## LuMg2N (P63/mmc, hexagonal)
ML-HSE06 hybrid DFT results
predicted bandgap: 0.00 eV

## Si4H5S9In (P21/c), H vacancy
ML-HSE06 hybrid DFT results
remark: further charges may be stable
transition level ε(+/0) measured from the VBM: 1.66 eV

## amorphous SiO2/HfO2 with an oxide layer of Y, at 3.6×10¹⁴ cations/cm²
ML-r2SCAN meta-GGA results
remark: a learned potential made the glass; this method failed a lab check; the HfO2 is largely crystalline
shift in threshold voltage: -0.389 V

## Ga2Pt (P6222, hexagonal), gallium hopping between interstitial positions, path: the easiest
ML-r2SCAN on a learned potential's paths results
migration energy ΔEm: 0.23 eV

## Ga4Ge3 (Pm, monoclinic)
ML-r2SCAN meta-GGA results
Drude plasma energy ħΩ_p: 3.33 eV

## rhombohedral MoS2(0001) grown on TlAlF4(001)
ML-r2SCAN+rVV10 results
remark: this method failed a lab check
interfacial work of separation: 0.22 J/m²

## CaFe2O4-type strontium indium oxide, substitutional fluorine impurity at the oxygen site (FO)
ML-HSE06 hybrid DFT results
remark: further charges may be stable
transition level ε(0/-) measured from the VBM: 3.73 eV

## Ca2N in contact with diamond(001)
ML-r2SCAN meta-GGA results
interfacial energy per unit area (γ_int): 3.58 J/m²

## melt-quenched amorphous SiO2-Y2O3-Ta2O5-Al2O3 (25.4 mol% Y2O3, 10.1 mol% Ta2O5 and 9.4 mol% Al2O3, balance SiO2)
ML-r2SCAN meta-GGA results
remark: a learned potential made the glass
energy of formation: -3.27 eV/atom

## bilayer AuI
ML-r2SCAN+rVV10 results
remark: this method failed a lab check
work of adhesion: 0.262 J/m²

## melt-quenched amorphous In2O3-SnO2-ZnO-HfO2 (30.4 mol% SnO2, 15.9 mol% ZnO and 8.7 mol% HfO2, balance In2O3)
ML-r2SCAN+rVV10 results
remark: a learned potential made the glass
Young's modulus of elasticity: 113 GPa

## Zn2Ge2SbAs3 (C2, monoclinic), substitutional lithium impurity at the zinc site (LiZn)
ML-HSE06 hybrid DFT results
remark: further charges may be stable
transition level ε(0/-) measured from the VBM: 0.02 eV